Predictions of a model fitted to DFT for known or invented materials (not first-principles results)

At the ML-DFT-PBEsol level, the (110) surface of orthorhombic Ba<sub>2</sub>SrGe (No. 63) shows a surface energy of 0.4 J/m².
According to ML-DFT (r2SCAN), the (010) surface of Gd3YTa12O36 (Cm) has a surface energy of 1.3 J/m².
At the ML-DFT (r2SCAN) level, the (10-11) surface of hexagonal V<sub>4</sub>GaPN<sub>2</sub> (No. 187) shows a surface energy of 1.7 J/m².
According to ML-DFT (r2SCAN), the (001) surface of Sc2GeTe4 (C2/m) has a surface energy of 0.2 J/m².
At the ML-DFT (r2SCAN) level, the (101) surface of tetragonal Fe<sub>5</sub>Cu<sub>3</sub> (No. 139) shows a surface energy of 2.2 J/m².
According to ML-DFT (r2SCAN), the (100) surface of triclinic SrMg<sub>4</sub>InCu<sub>12</sub> (No. 2) has a surface energy of 1.1 J/m².
At the ML-DFT (r2SCAN) level, the (010) surface of monoclinic AlI<sub>3</sub> (aluminum iodide) (No. 12) shows a surface energy of 0.0 J/m².
At the ML-DFT (r2SCAN) level, the (102) surface of tetragonal Fe<sub>15</sub>Ni<sub>4</sub>B<sub>6</sub>Sb<sub>3</sub>P<sub>3</sub> (No. 123) shows a surface energy of 1.5 J/m².
At the ML-DFT (r2SCAN) level, the (110) surface of CaMg23Zn8S32 (P-42m) shows a surface energy of 0.6 J/m².
At the ML-DFT (r2SCAN) level, the (021) surface of orthorhombic Zr<sub>5</sub>Ga<sub>2</sub>Se<sub>2</sub> (No. 64) shows a surface energy of 1.4 J/m².
According to ML-DFT (r2SCAN), the (103) surface of La2Nd4Pb3O6 (P4/nmm) has a surface energy of 0.8 J/m².
At the ML-r²SCAN+rVV10 level, the (001) surface of orthorhombic CuSe<sub>2</sub> (copper diselenide) (No. 58) shows a surface energy of 0.5 J/m².
At the ML-DFT (LDA) level, the (20-1) surface of monoclinic Cr<sub>3</sub>Bi<sub>2</sub> (No. 12) shows a surface energy of 0.6 J/m².
At the ML-r²SCAN+rVV10 level, the (111) surface of tetragonal TiPt<sub>2</sub>Sn (No. 97) shows a surface energy of 1.5 J/m².
At the ML-DFT (r2SCAN) level, the (320) surface of ZnMgS2 (Pna21) shows a surface energy of 0.6 J/m².
According to ML-DFT (r2SCAN), the (01-12) surface of trigonal HfAlCN (No. 156) has a surface energy of 1.9 J/m².